Estimates from a network trained on simulations for possibly hypothetical materials:

When Li14Al3Zn6 (Pmmn) is calculated with ML-DFT (r2SCAN), the reflectance (450 nm) is 55.3 %. When Hf2Ga4Zn (P21/m, No. 11) is calculated with ML-DFT (r2SCAN), the reflectance (450 nm) is 56.2 %. When ordered Ba0.25Sr0.5Ca0.25 (F-43m, No. 216) is calculated with ML-DFT (r2SCAN), the reflectance (450 nm) is 52.6 %. When InZrHfC (P63mc, No. 186) is calculated with ML-DFT (r2SCAN), the reflectance (450 nm) is 46.2 %. We ran ML-DFT (r2SCAN) on Hf3Ti4Sn2 (P42/mnm) and found that its reflectance (450 nm) is 49.2 %. When Pd2Ta2Hf (P3m1, No. 156) is calculated with ML-DFT (r2SCAN), the reflectance (450 nm) is 52.4 %. When Cu3Ni2Y2 (Cmmm, No. 65) is calculated with ML-DFT (r2SCAN), the reflectance (450 nm) is 55.2 %. We ran ML-DFT (r2SCAN) on Ti3Nb3Al2 (Pmmm) and found that its reflectance (450 nm) is 55.4 %. We ran ML-DFT (r2SCAN) on Au6ZnBi (P4/mmm) and found that its reflectance (450 nm) is 60.6 %. We ran ML-DFT (r2SCAN) on Al3RuNb2 (R-3m, No. 166) and found that its reflectance (450 nm) is 51.3 %. When Zr2VGa (P4/mmm) is calculated with ML-DFT (r2SCAN), the reflectance (450 nm) is 52.4 %. We ran ML-DFT (r2SCAN) on Gd4Ir2PdIn (R-3m) and found that its reflectance (450 nm) is 40.8 %. When Ca6Hf7Te7Pt16Au (P4/mmm, No. 123) is calculated with ML-DFT (r2SCAN), the reflectance (450 nm) is 42.2 %. We ran ML-DFT (r2SCAN) on WTi5C6 (C2/m, No. 12) and found that its reflectance (450 nm) is 46.9 %. We ran ML-r2SCAN+rVV10 on Ni8VMn3Se12 (P4/mmm, No. 123) and found that its reflectance (450 nm) is 37.0 %. When PdRuLaSi2 (I-4m2, No. 119) is calculated with ML-DFT (r2SCAN), the reflectance (450 nm) is 43.0 %.